Properties predicted by machine learning for possibly hypothetical materials (not calculations):

When a Cr-on-B substitution in B<sub>2</sub>Si<sub>2</sub>O<sub>7</sub> (P2<sub>1</sub>/c) is calculated with ML-r²SCAN with HSE06 band edges (remark: further charges may be stable), the charge-state transition level (+1/0) referenced to the VBM is 2.2 eV.
When a N self-interstitial in Nb<sub>2</sub>YO<sub>5</sub>N (Pnma) is calculated with ML-r²SCAN with HSE06 band edges (remark: further charges may be stable), the charge-state transition level (+1/0) referenced to the VBM is 1.7 eV.